Rough figures, taken from calculations and perturbed at random.

For the partition energy (inside Si0.5Ge0.5 less inside Si) of N in place of Ge or Si at the interface of Si0.5Ge0.5 on Si(001) (1.69×10¹⁴ per cm²) (remark: another sort of site lies lower; the alloy is an ordered stand-in), approximate r2SCAN yields about 0.19 eV.
In this work, the partition energy (inside In0.5Al0.5P less inside In0.5Ga0.5P) for Mg substituting for Al, Ga or In at the In<sub>0.5</sub>Al<sub>0.5</sub>P/In<sub>0.5</sub>Ga<sub>0.5</sub>P(001) interface (1.55×10¹⁴ per cm²) at the approximate HSE06 level is 0.0 eV.
Entry for interstitial sodium at the interface of Si<sub>0.5</sub>Ge<sub>0.5</sub> grown on (001)-oriented germanium (1.55×10¹⁴ per cm²) (remark: the alloy is an ordered stand-in): approximate HSE06 partition energy (inside Si0.5Ge0.5 less inside Ge) = about 0.0 eV.
For Sc in place of Al or In at the interface of In0.5Al0.5As on InP(001) (1.43×10¹⁴ per cm²), the partition energy (inside In0.5Al0.5As less inside InP) expected from approximate HSE06 is 0.31 eV.
Approximate r2SCAN partition energy (inside In0.5Al0.5As less inside In0.5Ga0.5As) for the Te-on-As substitutional defect at the interface of In<sub>0.5</sub>Al<sub>0.5</sub>As on (001)-oriented In<sub>0.5</sub>Ga<sub>0.5</sub>As (1.44×10¹⁴ per cm²): 0.2 eV.
The partition energy (inside Si less inside Si0.75Ge0.25) that approximate r2SCAN assigns to Na as an interstitial at the interface of Si on Si0.75Ge0.25(001) (1.66×10¹⁴ per cm²) (remark: the alloy is an ordered stand-in) is 0.18 eV.
We consider Mg substituting for Al, Ga or In at the In<sub>0.5</sub>Al<sub>0.5</sub>As/In<sub>0.5</sub>Ga<sub>0.5</sub>As(001) interface (1.44×10¹⁴ per cm²), for which the approximate HSE06 partition energy (inside In0.5Al0.5As less inside In0.5Ga0.5As) is 0.11 eV.
If you need the partition energy (inside Si less inside Si0.75Ge0.25) for substitutional Te on Ge or Si sites at the Si/Si<sub>0.75</sub>Ge<sub>0.25</sub>(001) heterointerface (1.66×10¹⁴ per cm²) (remark: the alloy is an ordered stand-in), approximate r2SCAN gives -0.08 eV.
This section concerns the fluorine interstitial at the interface between In<sub>0.5</sub>Ga<sub>0.5</sub>P and the GaAs(001) substrate (1.56×10¹⁴ per cm²), whose partition energy (inside In0.5Ga0.5P less inside GaAs) in approximate r2SCAN is about -0.11 eV.
In the approximate r2SCAN description of the Ge/Si(111) heterostructure with an interfacial Ge or Si atom replaced by Al (1.95×10¹⁴ per cm²), the partition energy (inside Ge less inside Si) is -0.7 eV.
The partition energy (inside Ge less inside Si) that approximate HSE06 assigns to the Ge/Si(001) heterostructure with an interfacial Ge or Si atom replaced by Tl (1.69×10¹⁴ per cm²) is about -0.62 eV.
[approximate HSE06] The partition energy (inside Ge less inside Si) for Ga in place of Ge or Si at the interface of Ge on Si(001) (1.69×10¹⁴ per cm²) is -0.72 eV.
The value we adopt for the approximate r2SCAN partition energy (inside Ge less inside Si) of the Ge/Si(110) heterostructure with an interfacial Ge or Si atom replaced by Tl (1.59×10¹⁴ per cm²) is about -0.40 eV.
The approximate r2SCAN prediction for the partition energy (inside Si0.75Ge0.25 less inside Si) of interstitial copper at the interface of Si<sub>0.75</sub>Ge<sub>0.25</sub> grown on (110)-oriented silicon (1.19×10¹⁴ per cm²) (remark: the alloy is an ordered stand-in) is 0.1 eV.
The entry for substitutional Pb on Ge or Si sites at the Si/Si<sub>0.75</sub>Ge<sub>0.25</sub>(001) heterointerface (1.66×10¹⁴ per cm²) (remark: the alloy is an ordered stand-in) records the approximate r2SCAN partition energy (inside Si less inside Si0.75Ge0.25) as -0.03 eV.
Approximate r2SCAN partition energy (inside Si0.5Ge0.5 less inside Si) for the Si<sub>0.5</sub>Ge<sub>0.5</sub>/Si(110) heterostructure with an interfacial Ge or Si atom replaced by Tl (1.19×10¹⁴ per cm²) (remark: the alloy is an ordered stand-in): -0.24 eV.
